ML estimates for materials that may not exist (not calculations):

With ML-DFT-r2SCAN, we obtain for InAlAs₂(001) with an ErAs overlayer a specific interface energy γ_i of 0.8 J/m². Calculations on CdZnTe₂(110) with a Nb₃Ge overlayer with ML-DFT-r2SCAN yield a specific interface energy γ_i of 0.9 J/m².